Estimates for ideal, clean interfaces

Within ML-r2SCAN+rVV10, MoTe2(0001) (P6_3/mmc)/PrBr3(10-11) (P6_3/m) is found to have an ideal work of separation (W_sep) of 0.18 J m-2.